Estimates, from a fitted model

ML-estimated static relative permittivity:
TbGeTaO₆ = 20.2
ErTiO3 = 14.8
FeCoO₃ = 17.9
NaBC = 13.4
YPr(AsO4)2 = 11.1
Be₀.₆₉Mg₀.₃₁O = 8.5
Nb₂Cu₄O₉ = 14.5
Ba₂Pr₀.₁Nd₀.₉NbCe₀.₀₁₈O₆.₀₄ = 43.4
InTiNbO₆ = 34.8
MgScFeO₄ = 14.8
Ca₃In₂As₄ = 18.1
RbAs₃PbO₉ = 12.6
SmCuS₃ = 16.7
LiMg0.84Zn0.16PO4 = 7.3
Sr₀.₄₅Ba₀.₅₅Nb₂O₆ = 59
Sr₄PrB₃O₁₀ = 11.1
orthorhombic SrCo₀.₂₂₂₅Al₀.₆₆₇₅F₄ (Cmc2₁, No. 36) = 7.3
Tl2K3P3O12 = 8.9
CaCu₂O₈V₂ = 9.7
Lu₀.₃₃Pb₀.₆₇MnO₃ = 42.6
orthorhombic GdYbO₃ (Pnma, No. 62) = 21.4
LuSi₆Se₈ = 11.5
IrOCl₂ = 7.9
Rb₂MgO₂ = 9.9